Properties predicted by machine learning for possibly hypothetical materials (not calculations)

When In0.6875Al0.3125As0.8125P0.1875/In0.5Al0.5As0.625Sb0.375 on InP(001) is calculated with ML-HSE06 + spin-orbit coupling (remark: this method failed a lab check), the hole barrier from the first layer into the second is -0.47 eV.

When the interface of Si0.46875Ge0.53125 with Si grown on Si0.5Ge0.5(110) is calculated with ML-HSE06 + spin-orbit coupling (remark: this method failed a lab check), the hole barrier from the first layer into the second is 0.32 eV.

When the interface of InAs0.9375Sb0.0625 with GaAs0.5Sb0.5 grown on In0.25Al0.75Sb(001) is calculated with ML-HSE06 + spin-orbit coupling (remark: this method failed a lab check), the hole barrier from the first layer into the second is -0.39 eV.

We ran ML-HSE06 + spin-orbit coupling on the interface of In0.4375Ga0.5625As0.4375Sb0.5625 with Cd0.9375Mg0.0625Se0.8125Te0.1875 grown on InP(001) (remark: this method failed a lab check) and found that its hole barrier from the first layer into the second is 1.09 eV.

When the interface of In0.5625Al0.0625Ga0.375As with Al0.75Ga0.25As0.4375Sb0.5625 grown on InP0.75Sb0.25(001) is calculated with ML-HSE06 + spin-orbit coupling (remark: this method failed a lab check), the hole barrier from the first layer into the second is -0.06 eV.

When the interface of Al0.5Ga0.5Sb with In0.3125Ga0.6875As0.5Sb0.5 grown on In0.0625Ga0.9375As(001) is calculated with ML-HSE06 + spin-orbit coupling (remark: this method failed a lab check), the hole barrier from the first layer into the second is 0.16 eV.

We ran ML-HSE06 + spin-orbit coupling on the interface of CdSe with Al0.125Ga0.875As0.25Sb0.75 grown on GaSb(001) (remark: this method failed a lab check) and found that its hole barrier from the first layer into the second is -1.33 eV.

We ran ML-HSE06 + spin-orbit coupling on GaAs0.875Sb0.125/In0.25Ga0.75As0.1875P0.8125 on GaAs0.5625Sb0.4375(110) (remark: this method failed a lab check) and found that its hole barrier from the first layer into the second is 0.37 eV.

When the interface of CdSe0.75Te0.25 with ZnTe grown on ZnTe(001) is calculated with ML-HSE06 + spin-orbit coupling (remark: this method failed a lab check), the hole barrier from the first layer into the second is -0.41 eV.

When the interface of Ge0.875Sn0.125 with Si0.90625Ge0.09375 grown on Si0.5Ge0.5(001) is calculated with ML-HSE06 + spin-orbit coupling (remark: this method failed a lab check), the hole barrier from the first layer into the second is 1.00 eV.

We ran ML-HSE06 + spin-orbit coupling on the interface of InAs with In0.25Al0.25Ga0.5Sb grown on InP(001) (remark: this method failed a lab check) and found that its hole barrier from the first layer into the second is -0.71 eV.

We ran ML-HSE06 + spin-orbit coupling on the interface of Al0.1875Ga0.8125As0.75P0.25 with Al0.5625Ga0.4375As0.5Sb0.5 grown on GaAs(001) (remark: this method failed a lab check) and found that its hole barrier from the first layer into the second is -0.59 eV.

We ran ML-HSE06 + spin-orbit coupling on Si0.875Ge0.125/Si0.5Ge0.5 on Si(001) (remark: this method failed a lab check) and found that its hole barrier from the first layer into the second is -0.39 eV.

We ran ML-HSE06 + spin-orbit coupling on the interface of In0.625Al0.0625Ga0.3125As with InAs grown on InAs(001) (remark: this method failed a lab check) and found that its hole barrier from the first layer into the second is 0.09 eV.

When the interface of Cd0.5625Mg0.4375S0.375Se0.625 with In0.625Ga0.375As grown on InP(001) is calculated with ML-HSE06 + spin-orbit coupling (remark: this method failed a lab check), the hole barrier from the first layer into the second is -1.37 eV.

When the interface of Hg0.375Mg0.625Te with Hg0.4375Mg0.5625Te grown on InSb(110) is calculated with ML-HSE06 + spin-orbit coupling (remark: this method failed a lab check), the hole barrier from the first layer into the second is -0.07 eV.